Machine-learning estimates, not calculations

Q: What does ML-predicted HSE06 give for one F atom in an interstitial position adjacent to substitutional Al on the C site in 4H-SiC (space group P63mc)?
A: The binding energy (positive if they attract) (Al_C(0) + F_i(+1) → Al_C–F_i(+1)) is 2.01 eV.

Task: estimate the ML-estimated HSE06 result for a complex of sulfur in place of one oxygen atom and a sodium interstitial in monoclinic HfO2.
Answer: association energy for S_O(+6) + Na_i(+1) → S_O–Na_i(+7) -1.12 eV

Q: What does ML-predicted r2SCAN give for Hf migration by the vacancy mechanism in ZrO2 (space group P42/nmc) (tetragonal, on Zr's site, paired with a vacancy of Zr, charge -4)?
A: The migration barrier is 3.36 eV.

Q: What does ML-predicted r2SCAN give for Te_O bound to a nearest-neighbour O vacancy in charge state +2 in rutile SnO2?
A: The kinetic barrier to long-range diffusion is 2.67 eV.

Task: estimate the ML-estimated HSE06 result for a nearest-neighbor pair of a F_i interstitial and a germanium atom occupying an aluminum site in θ-Al2O3 (remark: shallow levels aren't counted).
Answer: 0/-2 thermodynamic level below the CBM 0.99 eV

Q: What does estimated r2SCAN give for Al(i)^+1 in Ga2O3 (β-phase)?
A: The migration barrier is 1.26 eV.

Task: estimate the surrogate r2SCAN result for Mn(i) carrying total charge +3 in Si2N2O (orthorhombic).
Answer: migration barrier 0.67 eV

Q: What does ML-predicted HSE06 give for a complex of Ti on the Ge site and an Y_Ge substitution in quartz-type GeO2?
A: The charge-conserving binding energy for Ti_Ge(0) + Y_Ge(-1) → Ti_Ge–Y_Ge(-1) is 0.14 eV.

Task: estimate the ML-HSE06 result for Te on the C site paired with a Ni_i interstitial in C (space group Fd-3m) (remark: shallow levels aren't counted).
Answer: charge transition level (0/-1) below the conduction band minimum 0.77 eV

Task: estimate the ML-predicted HSE06 result for the Li_Mg-Mn_i pair in rock-salt MgO.
Answer: binding energy (positive if they attract) (Li_Mg(-1) + Mn_i(0) → Li_Mg–Mn_i(-1)) 0.36 eV

Q: What does ML-estimated HSE06 give for Cu on Zr's site next to Ga on Si's site in zircon, ZrSiO4?
A: The binding energy of the pair in charge state 0 is 0.83 eV.

Task: estimate the ML-HSE06 result for a complex of a N_B substitution and a Sc atom occupying a B site in hexagonal BN.
Answer: binding energy (attraction positive) for N_B(+1) + Sc_B(0) → N_B–Sc_B(+1) 1.08 eV

Q: What does estimated HSE06 give for a complex of substitutional Hf on the Si site and a single Sn atom replacing Si at nearest-neighbour separation in diamond cubic Si (space group Fd-3m)?
A: The binding energy for all-neutral constituents is -0.02 eV.

Task: estimate the estimated HSE06 result for a Li_i interstitial next to interstitial N in low quartz (SiO2) (remark: shallow levels aren't counted).
Answer: +3/+2 thermodynamic level (from VBM) 0.2 eV

Q: What does ML-predicted HSE06 give for a Se_N substitution paired with a missing Si atom in β-Si3N4 (remark: shallow levels aren't counted)?
A: The energy of the +1/0 transition above the valence band top is 0.61 eV.

Task: estimate the ML-predicted HSE06 result for the nearest-neighbour pair of substitutional Fe on the Ga site and a vacancy on the Ga sublattice in zinc-blende GaP (remark: shallow levels aren't counted).
Answer: transition level for -2/-3 relative to the VBM 1.25 eV

Q: What does ML-HSE06 give for niobium substituting for aluminum paired with interstitial manganese in wurtzite AlN (space group P63mc) (remark: shallow levels aren't counted)?
A: The transition level above valence band (+3/+2) is 1.88 eV.

Q: What does surrogate HSE06 give for N on O's site next to Sn on Hf's site in hafnon, HfSiO4 (remark: shallow levels aren't counted)?
A: The transition level below conduction band (+3/+2) is 6.23 eV.

Q: What does ML-predicted HSE06 give for a complex of molybdenum replacing a gallium atom and a gallium atom at an interstitial site in wurtzite GaN?
A: The energy gain upon Mo_Ga(0) + Ga_i(+1) + e⁻ → Mo_Ga–Ga_i(0) is 1.96 eV.